These notes report only estimates from a machine-learned model of what the named methods would give, not calculations or measurements. Some random noise has been added.

Note that the ML-estimated r²SCAN segregation energy per atom (most stable interface position minus a position inside the semiconductor) for ScNi2Ga on Si(100) with one oxygen atom in an interstitial position at the interface (remark: an idealized interface) is -0.4 eV.
The segregation energy (best interface site versus semiconductor bulk, negative values favour pile-up) for the PtSn2 (relaxed from COD 1539835)/Si(100) heterointerface hosting an interstitial zirconium atom (remark: an idealized interface), according to ML-estimated r²SCAN, is about -2.36 eV.
With ML-estimated HSE06, the complex binding energy for neutral pair from neutral constituents (positive = bound) for the vacancy-Co pair (v(Si)–Co(Si)) in Si is about 2.4 eV.
Modelling a W-on-Ga substitution complexed with interstitial Zr in GaP (gallium phosphide) with ML-estimated HSE06, one finds that the binding energy (positive if they attract) (between neutral defects) is 1.73 eV.
Question: For the complex formed by interstitial fluorine and silicon-site niobium in zinc-blende Si<sub>0.5</sub>Ge<sub>0.5</sub> (F-43m, no. 216, ordered arrangement of the alloy atoms), what is the association energy for neutral defects (energy released on pairing) in ML-estimated HSE06? Answer: about 2.21 eV.
For reference, the ML-estimated r²SCAN relaxed interfacial work of separation for an interface holding an amount of aluminum equivalent to 1/4 ML between Au(001) and rutile-structured SnO2(100) (remark: not checked against measurements) is about 0.21 J/m^2.
For one boron atom in place of a host Si atom at an interface site in the a-Si0.7Ge0.3O2/Si(100) stack (remark: an idealized interface; a learned potential made the glass), the segregation energy per dopant atom at the ML-estimated r²SCAN level of theory is -0.4 eV.
As for the aluminum interstitial located at the SiGe(110)/Cr boundary (remark: an idealized interface), the segregation energy per dopant atom with ML-estimated r²SCAN comes out at -2.4 eV.
The predicted stepwise interstitial binding energy for a monovacancy with four C substituted in its first shell in silicon-I with carbon at an interstitial site attached (remark: all defects neutral), using ML-estimated HSE06, is about 2.93 eV.
For the binding energy (positive if they attract) (between neutral defects) for a complex of a phosphorus-on-oxygen substitution and a tantalum interstitial defect in bixbyite indium sesquioxide, the ML-estimated HSE06 value is about 2.0 eV.
For reference, the ML-estimated r²SCAN+rVV10 relaxed work of separation for Nb(110) on tugarinovite-structured MoO2(010) with chlorine at a coverage of 0.95 ML trapped beneath the film (remark: this method has passed no lab check, and failed one on pairs that react) is 0.5 J/m^2.
